Learned estimates of DFT results for possibly hypothetical materials (not calculations).

* rhombohedral Mo6PaS8 (R-3, #148): ML-TASK estimated band gap 0.04 eV